crystal & space group & case & method & remark & result \\
\hline
NbP3O10 & P-4m2 & - & ML-HSE06 & - & ion-clamped dielectric constant 2.84 \\
melt-quenched amorphous Mg$_{34.1}$La$_{17.6}$O$_{24.2}$N$_{24.2}$ & - & - & ML-r²SCAN+rVV10 & a learned potential made the glass & E 90 GPa \\
NaTaO$_{3}$/BaGeO$_{3}$ heterojunction, coherently strained to (001)-oriented LaGaO$_{3}$ & - & - & an ML model of a dielectric-dependent hybrid+SOC & this method failed a lab check & valence-band edge of NaTaO$_{3}$ above that of BaGeO$_{3}$ -0.59 eV \\
NiAl(110) bonded to BaO(001) & - & - & ML-r²SCAN+rVV10 & this method failed a lab check & interfacial work of separation 1.02 J/m² \\
amorphous Ge32Si10Te46Se12 & - & - & an ML model of a learned potential & - & mass density (ρ) 4.83 g/cm^3 \\
Cu$_{2}$Ga$_{2}$Se$_{3}$S & #5 & F atom occupying a S lattice site (F$_{S}$), in the growth that favours it most & ML-r²SCAN with HSE06 band edges & further charges may be stable & formation energy for E$_{F}$ in the middle of the band gap 1.56 eV \\
amorphous Al57Te43 oxide & - & - & an ML model of a learned potential & - & mass density (ρ) 3.89 g/cm^3 \\
Mn$_{2}$Ga$_{7}$N$_{8}$ & #89 & - & ML-r2SCAN & - & bulk modulus K 175 GPa \\